Predictions of a model fitted to DFT for materials that may not exist.

CdCuYb (P-62m, #189)
functional: ML-DFT-r2SCAN
least unscreened plasma energy over polarisations: 3.8 eV